Machine-learning estimates, not calculations

## Amm2 KNbO₃(010)/Pm-3m CsCl(110)
surrogate r²SCAN+rVV10 results
work of separation: 0.7 J/m²

## P4/mmm TaRu(110) on P63mc CdBr2(0001)
surrogate r²SCAN+rVV10 results
remark: this method failed a lab check: work of separation
work of separation: 0.6 J/m²

## P-6m2 MoC(10-11)/F-43m ZnSe(110)
surrogate r²SCAN+rVV10 results
remark: this method failed a lab check: work of separation
work of separation: 1.5 J/m²

## P-3m1 Mg₃Sb₂(0001)/P6₃/mmc MoS₂(0001)
surrogate r²SCAN+rVV10 results
work of separation: 0.4 J/m²

## P2₁/m HfTe₃(001)/P4/mmm TiAl(001)
surrogate r²SCAN+rVV10 results
work of separation: 2.9 J/m²

## P6₃/m Si₃N₄(0001)/R-3m Sb₂Te₃(0001)
surrogate r²SCAN+rVV10 results
work of separation: 1 J/m²

## Fm-3m SrO(100)/I-42d AgAlTe₂(103)
surrogate r²SCAN+rVV10 results
work of separation: 0.5 J/m²

## Fm-3m Ag(100)/Cmc2₁ Sr₂Nb₂O₇(010)
surrogate r²SCAN+rVV10 results
remark: this method failed a lab check: work of separation
work of separation: 0.6 J/m²

## Pm-3m ThRh₃(100)/I4/mmm In(101)
surrogate r²SCAN+rVV10 results
work of separation: 3.8 J/m²

## Fm-3m Au(110)/Fm-3m SrF₂(111)
surrogate r²SCAN+rVV10 results
remark: this method failed a lab check: work of separation
work of separation: 0.5 J/m²

## Pt₃Sn(111) on top of TiO2-terminated cubic perovskite-type BaTiO₃(001)
surrogate r²SCAN+rVV10 results
remark: this method failed a lab check: a work of adhesion's change between two substrates
work of separation: 1.1 J/m²

## Ccce AuSn₄(110)/P4₁2₁2 Ti₅Si₄(001)
surrogate r²SCAN+rVV10 results
work of separation: 2.5 J/m²

## I4₁/a SrMoO₄(001)/P-3m1 Rb₂PtC₂(10-10)
surrogate r²SCAN+rVV10 results
work of separation: 0.4 J/m²

## P4/mmm FeNi(100)/Pm-3m BaZrO₃(100)
surrogate r²SCAN+rVV10 results
remark: this method failed a lab check: work of separation
work of separation: 1.5 J/m²

## P4/mmm NbIr(110)/Fd-3m Si(110)
surrogate r²SCAN+rVV10 results
remark: this method failed a lab check: work of separation
work of separation: 4 J/m²

## Fm-3m ThP(100) on Fd-3m LaRh2(100)
surrogate r²SCAN+rVV10 results
work of separation: 2.6 J/m²